Surrogate-model predictions

With ML-estimated r²SCAN+rVV10, we obtain for Zn(10-10) [P6$_3$/mmc] on top of Cu(111) [Fm-3m] an interfacial work of separation of 2.4 J/m².